Task: estimate the ML-r2SCAN with HSE06's shift result for amorphous Bi0.58Ga0.26La0.16O1.5 (remark: a learned potential made the glass; this method failed a lab check).
Answer: estimated optical band gap (Tauc) 3.25 eV